| formula | space group | system | theory | remark | result |
|---|---|---|---|---|---|
| AlNb3O9(210) surface | Pmc21 | from the bulk band edges | ML-r2SCAN | - | electron affinity 4.85 eV |
| MgRh2Sn2 | Pmmn | - | ML-r2SCAN | - | hydrostatic bulk modulus 121 GPa |
| LaSc5Se6 | C2/m | - | ML-r2SCAN | - | states at Fermi level 0.590 per eV per atom |
| AuGe6Ni3 | R-3m | - | ML-r2SCAN | - | cohesive energy 4.17 eV/atom |
| CaLa2MnO6 | R-3 | - | ML-r2SCAN+U shifted to the HSE06 gap | - | refractive index at 589 nm 2.22 |
| GaV8 | C2/m | - | ML-r2SCAN | - | daylight through a 10 nm film 19.8 % |
| Na3NdLu2Pb3 | P1 | - | ML-r2SCAN | 4f moments left out | net moment 0.000 μB/atom |
| CrNi12Au3 | P4/mmm | - | ML-r2SCAN | - | magnetisation 0.289 T |